Approximate values from a learned model for real and hypothetical materials (not simulated directly)

At the ML-r2SCAN with HSE06 band edges level, a vacancy on the N sublattice (VN) in CaSe₂C₂N₂ (C2/c) (remark: further charges may be stable) shows a transition level below conduction band (+1/0) of 2.5 eV. At the ML-r2SCAN with HSE06 band edges level, Ce on Ca's site in CaTa2N4 (Cmcm) (remark: further charges may be stable) shows a transition level below conduction band (+1/0) of 0.0 eV. According to ML-HSE, Bi on the As site (BiAs) in Sn₂Sr₃As₄ (C2/c) (remark: further charges may be stable) has a transition level below conduction band (+1/0) of 1.1 eV. At the ML-HSE level, Cr on the Cu site (CrCu) in GaBeCuSe₃ (Cm) (remark: further charges may be stable) shows a transition level below conduction band (+1/0) of 1.1 eV. At the ML-HSE level, Ca on the Ag site (CaAg) in InAgSeS (Cc) (remark: further charges may be stable) shows a transition level below conduction band (+1/0) of 0.0 eV. According to ML-DD-RSH-CAM, interstitial S in AuGaS2 (Fdd2) (remark: further charges may be stable) has a transition level below conduction band (+1/0) of 2.4 eV. According to ML-r2SCAN+rVV10 with HSE06 band edges, a S antisite on the In site (SIn) in InLiS₂ (Pna2₁) (remark: further charges may be stable) has a transition level below conduction band (+1/0) of 2.0 eV. According to ML-HSE, As on the Se site (AsSe) in TaCu₂KSe₄ (Ama2) (remark: further charges may be stable) has a transition level below conduction band (+1/0) of 2.1 eV. According to ML-r2SCAN with HSE06 band edges, Hf on the Bi site (HfBi) in BiSbO₄ (C2/c) (remark: further charges may be stable) has a transition level below conduction band (+1/0) of 1.1 eV. At the ML-HSE level, C on N's site in C20H14N2 (P-1) (remark: further charges may be stable) shows a transition level below conduction band (+1/0) of 3.5 eV. According to ML-r2SCAN with HSE06 band edges, Co on the Al site (CoAl) in Al₄CdAs₄Se (R3m) (remark: further charges may be stable) has a transition level below conduction band (+1/0) of 2.0 eV. At the ML-r2SCAN with HSE06 band edges level, N on the O site (NO) in Rh2O3(II)-type Ga₂O₃ (remark: further charges may be stable) shows a transition level below conduction band (+1/0) of 2.5 eV. According to ML-r2SCAN+rVV10 with HSE06 band edges, a Se antisite on the Zn site (SeZn) in ordered ZnTe₀.₇₅Se₀.₂₅ (P4̄3m) (remark: further charges may be stable) has a transition level below conduction band (+1/0) of 1.9 eV. According to ML-r2SCAN+rVV10 with HSE06 band edges, Pr on the Zn site (PrZn) in ordered Mg₀.₅Zn₀.₅Se (Pmn2₁) (remark: further charges may be stable; 4f levels left out) has a transition level below conduction band (+1/0) of 0.0 eV. According to ML-HSE, a vacancy on the N sublattice (VN) in ZrSrN₃ (P1) (remark: further charges may be stable) has a transition level below conduction band (+1/0) of 0.2 eV. At the ML-r2SCAN with HSE06 band edges level, a Te antisite on the Zn site (TeZn) in ordered ZnTe₀.₂S₀.₈ (I4̄m2) (remark: further charges may be stable) shows a transition level below conduction band (+1/0) of 1.6 eV.